Learned estimates of DFT results for known or invented materials (not first-principles results)

Cs7RbHg9WS16 (space group Pmn21), Hg on Cs's site / ML-r2SCAN with HSE06 band edges (remark: further charges may be stable) / E(0/+) - E_VBM 1.32 eV
Ba2Si3O8 (space group P21/c), Te incorporated on the Si sublattice / ML-HSE06 (remark: further charges may be stable) / E(0/+) - E_VBM 2.39 eV
Cd2ZnO3 (space group Imm2), Ni incorporated on the Cd sublattice / ML-HSE06 (remark: further charges may be stable) / E(0/+) - E_VBM 0.55 eV
Cd2MgO3 (space group Imm2), interstitial O / ML-r2SCAN with HSE06 band edges (remark: further charges may be stable) / E(0/+) - E_VBM 0.80 eV
LaNbO4 (space group C2/c), interstitial Nb / ML-HSE06 (remark: further charges may be stable) / E(0/+) - E_VBM 4.16 eV
Rb3AuGe4 (space group Pmmn), As on Ge's site / ML-DD-RSH-CAM (remark: further charges may be stable) / E(0/+) - E_VBM 1.42 eV
HfO2 (space group P21/c), W incorporated on the Hf sublattice / ML-PBE0 (remark: further charges may be stable) / E(0/+) - E_VBM 3.74 eV
Ba4MgSi2N6 (space group Fddd), vacant N site / ML-HSE06 (remark: further charges may be stable) / E(0/+) - E_VBM 2.32 eV
kesterite Cu2ZnSnS4, In incorporated on the Zn sublattice / ML-DD-RSH-CAM (remark: further charges may be stable) / E(0/+) - E_VBM 1.81 eV
Ta2V2Pd3Pt3S16 (space group Pbam), vacant Pd site / ML-r2SCAN with HSE06 band edges (remark: further charges may be stable) / E(0/+) - E_VBM 0.32 eV
BiAlAs2 (space group Pnma), As-on-Al antisite defect / ML-HSE06 (remark: further charges may be stable) / E(0/+) - E_VBM 0.52 eV
ZrS3 (space group P21/m), F incorporated on the S sublattice / ML-HSE06 (remark: further charges may be stable) / E(0/+) - E_VBM 1.91 eV
Ca3BN3 (space group P4/mmm), Te incorporated on the N sublattice / ML-HSE06 (remark: further charges may be stable) / E(0/+) - E_VBM 1.23 eV
InWN3 (space group R3c), W-on-In antisite defect / ML-r2SCAN with HSE06 band edges (remark: further charges may be stable) / E(0/+) - E_VBM 2.15 eV
ordered Hg0.5Cd0.5S (space group Pmn21), La incorporated on the Hg sublattice / ML-HSE06 (remark: further charges may be stable) / E(0/+) - E_VBM 1.21 eV
AgHgS (space group C2/m), S on Ag's site / ML-r2SCAN+rVV10 with HSE06 band edges (remark: further charges may be stable) / E(0/+) - E_VBM 0.69 eV
Zr3Ag3Sb4 (space group I-43d), interstitial H / ML-r2SCAN with HSE06 band edges (remark: further charges may be stable) / E(0/+) - E_VBM 0.79 eV
GeTcO4 (space group Cmmm), vacant O site / ML-HSE06 (remark: further charges may be stable) / E(0/+) - E_VBM 1.35 eV
Ba2Ca(BO3)2 (space group C2/m), Si incorporated on the B sublattice / ML-HSE06 (remark: further charges may be stable) / E(0/+) - E_VBM 3.65 eV
ZnTiN2 (space group I-42d), interstitial Ti / ML-r2SCAN with HSE06 band edges (remark: further charges may be stable) / E(0/+) - E_VBM 2.86 eV
Ba2Cd3Si2P4N6 (space group P21/c), C incorporated on the N sublattice / ML-r2SCAN with HSE06 band edges (remark: further charges may be stable) / E(0/+) - E_VBM 0.01 eV
CaYCuTeSe2 (space group Cmcm), I incorporated on the Se sublattice / ML-DD-RSH-CAM (remark: further charges may be stable) / E(0/+) - E_VBM 1.69 eV
MgCd4S5 (space group I-4), Zn on Mg's site / ML-r2SCAN+rVV10 with HSE06 band edges (remark: further charges may be stable) / E(0/+) - E_VBM 0.01 eV
AuAsO4 (space group C2/c), Br on O's site / ML-HSE06 (remark: further charges may be stable) / E(0/+) - E_VBM 2.21 eV
Mg2TiO4 (space group Pnma), interstitial Ti / ML-DD-RSH-CAM (remark: further charges may be stable) / E(0/+) - E_VBM 6.55 eV
La3Au3Bi4 (space group I-43d), Sn incorporated on the Bi sublattice / ML-r2SCAN+rVV10 with HSE06 band edges (remark: further charges may be stable) / E(0/+) - E_VBM 0.09 eV
Ba2La2O5 (space group C2/m), vacant O site / ML-HSE06 (remark: further charges may be stable) / E(0/+) - E_VBM 3.97 eV
CaBi2O4 (space group C2/m), H interstitial / ML-DD-RSH-CAM (remark: further charges may be stable) / E(0/+) - E_VBM 3.66 eV
Cd2TaN3 (space group Cmc21), vacant N site / ML-HSE06 (remark: further charges may be stable) / E(0/+) - E_VBM 2.09 eV
ErMoO4Cl (space group C2/m), Mg on Er's site / ML-r2SCAN with HSE06 band edges (remark: further charges may be stable; 4f levels left out) / E(0/+) - E_VBM 0.49 eV
BaSi6N8 (space group Imm2), C incorporated on the N sublattice / ML-r2SCAN with HSE06 band edges (remark: further charges may be stable) / E(0/+) - E_VBM 0.32 eV
TlBC4N4 (space group I41/a), Si incorporated on the B sublattice / ML-HSE06 (remark: further charges may be stable) / E(0/+) - E_VBM 4.02 eV